Predictions of a model fitted to DFT for possibly hypothetical materials (not first-principles results)

Calculations on the Ga0.125In0.875As/GaSb0.4375As0.5625 heterojunction, (001) orientation, at the in-plane lattice constant of GaAs with ML-HSE06 + SOC yield an estimated first layer's gap of 0.389 eV.
Calculations on orthorhombic C4H4P2O10V4Sc (space group Cmcm) with ML-r²SCAN+rVV10 yield a distance to the next conduction band of its spin of 0.01 eV.
Calculations on tetragonal BaCa2InRh (space group P4/mmm) with ML-DFT (r2SCAN) yield a reflectance (dip in reflectance) of 38.5 %.
With ML-r²SCAN+rVV10, we obtain for As2S3 (010) grown on Ca2SnO4 (010), lattice match 4 a shortest distance across of 1.89 Å.